Surrogate-model predictions

4H-SiC, diffusing N interstitials carrying total charge +1
functional: ML-r2SCAN
migration energy: 2.36 eV

β-Si3N4, Al at a Si site next to Ca replacing a Si atom
functional: ML-predicted HSE06
energy lowering upon pairing, Al_Si(-1) + Ca_Si(-2) → Al_Si–Ca_Si(-3): -1.31 eV

α-Al2O3 (space group R-3c), complex of iron at an aluminum site and zinc in place of one aluminum atom
functional: ML-predicted HSE06
binding energy for Fe_Al(-2) + Zn_Al(-1) → Fe_Al–Zn_Al(-3): -0.78 eV

monoclinic HfO2, Sn_Hf substitutional defect directly beside N substituting for O
functional: ML-estimated HSE06
remark: shallow levels aren't counted
transition level above valence band (+3/+2): 1.4 eV